# Properties predicted by machine learning (not simulated directly)

compound, symmetry, system, theory, defect formation energy [eV]
Na2SnN2, I-42d, "neutral N vacancy, N-rich", ML-r2SCAN, 1.09
C12H19O4P, "P2_1, No. 4", "neutral P vacancy defect, P-rich chemical potentials", ML-r2SCAN, 6.14
Ca6Ir2Pd, "Immm, No. 71", "neutral Ca vacancy defect, Ca-rich chemical potentials", ML-r2SCAN, 1.66
Ac2O2Te, "I4/mmm, No. 139", "neutral O vacancy defect, O-rich chemical potentials", ML-r2SCAN, 7.02
GaNiSn, "F-43m, No. 216", "neutral Ni vacancy defect, Ni-rich chemical potentials", ML-r2SCAN, 0.81
Cr2Se3 (chromium sesquiselenide), "P-1, No. 2", "neutral Se vacancy defect, Se-rich chemical potentials", ML-r2SCAN+rVV10, 2.63
In2LaNi, "Cmcm, No. 63", "neutral In vacancy defect, In-rich chemical potentials", ML-r2SCAN, 1.71
K2Mg3Se8Si2, "Aea2, No. 41", "neutral Se vacancy defect, Se-rich chemical potentials", ML-r2SCAN+rVV10, 2.31
Cu6Fe6Sc, "P6/mmm, No. 191", "neutral Cu vacancy defect, Cu-rich chemical potentials", ML-r2SCAN, 1.39
BCo4Y, "P6/mmm, No. 191", "neutral B vacancy defect, B-rich chemical potentials", ML-PBEsol, 1.75
NdIr2Al3, P6/mmm, "neutral Nd vacancy, Nd-rich", ML-r2SCAN, 3.76
MgV2O6 (magnesium metavanadate), "P4_2/mnm, No. 136", "neutral Mg vacancy defect, Mg-rich chemical potentials", ML-r2SCAN, 7.42
LaRuSi, Pnma, "neutral La vacancy, La-rich", ML-r2SCAN, 2.92
Hf3Si, "Pm-3n, No. 223", "neutral Hf vacancy defect, Hf-rich chemical potentials", ML-r2SCAN, 1.58
Rb2KZnBr5, I4/mcm, "neutral Zn vacancy, Zn-rich", ML-r2SCAN+rVV10, 4.46
AuMn4N2Zn, "P-6m2, No. 187", "neutral Zn vacancy defect, Zn-rich chemical potentials", ML-r2SCAN, 1.20
Pa2S8Sn3, "C2/m, No. 12", "neutral Sn vacancy defect, Sn-rich chemical potentials", ML-r2SCAN+rVV10, 1.32
Fe5Mn5Nb2, "I4/mcm, No. 140", "neutral Fe vacancy defect, Fe-rich chemical potentials", ML-r2SCAN, 1.82
BaBe3S4, "P-42m, No. 111", "neutral S vacancy defect, S-rich chemical potentials", ML-r2SCAN, 4.25
Al2Cr3O12 (aluminium chromate), "P2_1/c, No. 14", "neutral O vacancy defect, O-rich chemical potentials", ML-r2SCAN, 2.65
K2Pa2S5, "Cmce, No. 64", "neutral Pa vacancy defect, Pa-rich chemical potentials", ML-r2SCAN+rVV10, 3.48
LiGaTe2, I-42d, "neutral Te vacancy, Te-rich", ML-r2SCAN, 2.59
TiZn3, P-6m2, "neutral Ti vacancy, Ti-rich", ML-r2SCAN, 1.80
CaCu12, I4/mmm, "neutral Ca vacancy, Ca-rich", ML-r2SCAN, 3.19